Ta<sub>2</sub>FePd<sub>33</sub>Se<sub>4</sub>O<sub>4</sub> in #164 was studied in ML-r²SCAN+rVV10, where its ρ<sub>0λ</sub> along the best axis equals 21.4 ×10⁻¹⁶ Ω m².
Within ML-r²SCAN+rVV10, SrP<sub>2</sub> in #7 is found to have an elastic constant C<sub>33</sub> of 78 GPa.